Formula & Space group & Case & Method & Result \\
\hline
SrAg$_{2}$SiS$_{4}$ & P3$_{2}$21, no. 154 & - & ML-r²SCAN+rVV10 & mean κ$_{lat}$ at 300 K with no phonon–isotope scattering (r2SCAN phonon BTE) 0.68 W/(m K) \\
ZnF$_{2}$·4H$_{2}$O & Pca2$_{1}$, no. 29 & 300 K & ML-r2SCAN & lattice thermal conductivity κ$_{pure}$ of isotopically pure material 1.87 W/(m K) \\
Ba$_{3}$Tm$_{4}$Th$_{3}$Te$_{9}$S$_{6}$ & Pnma, no. 62 & temperature: 300 & ML-r2SCAN & mean κ$_{lat}$ at 300 K with no phonon–isotope scattering (r2SCAN phonon BTE) 1.09 W/(m K) \\
Ba$_{2}$LuPaO$_{6}$ & Fm-3m, no. 225 & 300 K & ML-r2SCAN & lattice thermal conductivity κ$_{pure}$ of isotopically pure material 3.3 W/(m K) \\
Cs$_{6}$Al$_{2}$InSb$_{2}$Au$_{4}$ & P2$_{1}$, no. 4 & - & ML-r²SCAN+rVV10 & mean κ$_{lat}$ at 300 K with no phonon–isotope scattering (r2SCAN phonon BTE) 0.264 W/(m K) \\
InY$_{15}$Se$_{24}$ & C2, no. 5 & 300 K & ML-r2SCAN & lattice thermal conductivity κ$_{pure}$ of isotopically pure material 1.82 W/(m K) \\
Al$_{2}$AsN & P3m1, no. 156 & temperature: 300 & ML-r²SCAN+rVV10 & mean κ$_{lat}$ at 300 K with no phonon–isotope scattering (r2SCAN phonon BTE) 71 W/(m K) \\
Ca11CdO12 & P-3m1 & temperature: 300 & ML-r2SCAN & mean κ$_{lat}$ at 300 K with no phonon–isotope scattering (r2SCAN phonon BTE) 8.7 W/(m K) \\